{"compound": "melt-quenched amorphous Ge43Te30Se27", "method": "ML-r²SCAN+rVV10", "remark": "a learned potential made the glass", "formation energy [eV/atom]": 0.0}
{"compound": "Sc10BiTe2P7", "space_group": "P63/mmc", "method": "ML-r²SCAN+rVV10", "formation energy [eV per atom]": -1.6}
{"compound": "rhombohedral CsNa2Cu3P2", "space_group": "R-3m", "method": "ML-r2SCAN", "mean electron effective mass [electron masses]": 0.27}
{"compound": "SmNbO4", "space_group": "C2/c", "method": "ML-r2SCAN", "hole mass [m_e]": 2.1}
{"compound": "In(101) on Nb2C(01−12) (anti-CdI2 structure)", "method": "ML-r²SCAN+rVV10", "remark": "this method failed a lab check", "work of separation [J/m²]": 2.7}
{"compound": "tetragonal Sc10S19", "space_group": "P42/n", "method": "ML-r²SCAN+rVV10", "bulk modulus [GPa]": 98}
{"compound": "TiCl2", "space_group": "P63/mmc", "system": "temperature: 300", "method": "ML-r²SCAN+rVV10", "mean lattice thermal conductivity with one isotope of each element at 300 K by the Boltzmann equation in r2SCAN [W/(m K)]": 26}
{"compound": "melt-quenched amorphous 70.9In2O3-17.1WO3-12MgO (mol%)", "method": "ML-r²SCAN+rVV10", "remark": "a learned potential made the glass", "Young's modulus [GPa]": 101}
{"compound": "rhombohedral CuAlP2S6", "space_group": "R3", "system": "S_{Cu}", "method": "ML-HSE06", "remark": "further charges may be stable", "transition level above valence band (+1/0) [eV]": 1.1}
{"compound": "monoclinic Pb5SnO6", "space_group": "C2/m", "method": "ML-r²SCAN+rVV10", "estimated band gap [eV]": 0.2}
{"compound": "P (010) on a RuAl2 (111) substrate, fit 3", "method": "ML-r²SCAN+rVV10 with HSE06 band edges", "valence offset (film less substrate) [eV]": -0.3}
{"compound": "monoclinic La8Mo3Rh2", "space_group": "C2/m", "method": "ML-r2SCAN", "plasma frequency [eV]": 2.0}
{"compound": "orthorhombic La3CoZn2", "space_group": "Pnma", "system": "V_{La}^{×}, La-rich chemical potentials", "method": "ML-r2SCAN", "formation energy [eV]": 1.9}
{"compound": "La", "space_group": "P63/mmc", "system": "dilute Cr solute", "method": "ML-r2SCAN", "heat of solution from its element [eV]": 1.0}
{"compound": "NaC3H10P2O7N·H2O", "space_group": "P-1", "method": "ML-r2SCAN", "formation energy [eV per atom]": -1.1}
{"compound": "cubic Ag3SbO4", "space_group": "P-43n", "system": "migration of the Ag vacancy, ion charge: 1, path: the easiest", "method": "ML-HSE06 on a learned potential's paths", "migration barrier [eV]": 0.1}
{"compound": "Bi14Mo5O36", "space_group": "C2", "system": "Pb on Bi's site, in the growth that favours it most", "method": "ML-r²SCAN with HSE06 band edges", "remark": "further charges may be stable", "formation energy with Fermi level in mid gap [eV]": 0.3}
{"compound": "Tl (10-10)/1L GaS junction", "method": "ML-r²SCAN+rVV10", "unrelaxed work of separation [J/m²]": 0.3}
{"compound": "cubic Ca3AsCl3", "space_group": "Pm-3m", "system": "Se_{As}", "method": "ML-r²SCAN+rVV10 with HSE06 band edges", "remark": "further charges may be stable", "transition level above valence band (+1/0) [eV]": 2.7}
{"compound": "tetragonal Ho8MgVIr2", "space_group": "I4/mcm", "method": "ML-r²SCAN+rVV10", "bulk modulus [GPa]": 63}
{"compound": "Y2CrFe", "space_group": "R3m", "system": "(11-20) surface", "method": "ML-RPBE", "adsorption energy of O by RPBE [eV]": -2.9}
{"compound": "Rh (111) bonded to BaWO4 (001)", "method": "ML-r²SCAN+rVV10 with HSE06 band edges", "electron barrier [eV]": 2.4}
{"compound": "Mg3La on InGaP2(001)", "method": "ML-r²SCAN with HSE06 band edges", "remark": "this method failed a lab check", "electron barrier [eV]": 0.5}
{"compound": "Sr2MgBeP2H2", "space_group": "P3m1", "method": "ML-r2SCAN", "mean electron effective mass [electron masses]": 0.5}